crystal; space group; system; method; remark; result
HfO2/crystalline CaAlC2 interface; -; -; ML-DFT (r2SCAN); "a learned potential made the glass; this method failed a lab check"; effective work function 3.37 eV
strontium magnesium chromium nitride (Sr2MgCrN4); Pmmn; Cr self-interstitial; ML-r2SCAN with HSE06 band edges; further charges may be stable; transition level above valence band (+1/0) 1.93 eV
ZrSe2; P-3m1; As on Se's site; an ML model of the study of a defect (r2SCAN+rVV10, against HSE06's band edges); further charges may be stable; defect's formation energy in mid-gap, under the growth that favours it 1.02 eV
BiSr2GeI5; Cmc21; -; ML-r2SCAN+rVV10; -; estimated band gap 0.79 eV
indium tantalum selenide (In2Ta3Se6); R32; -; ML-DFT (r2SCAN); -; shear modulus 21.4 GPa
MgSeO3 (magnesium selenite); Pnma; -; ML-r2SCAN and HSE06; -; static dielectric constant 8.9
zirconium titanium nitride (ZrTiN2); R-3m; (01-12) surface plane; ML-DFT (r2SCAN); -; work function 2.75 eV
In4Sb3P; P-43m; P/Sb site exchange, charge: 0; ML-r2SCAN+rVV10; -; energy to exchange two nearby atoms -0.13 eV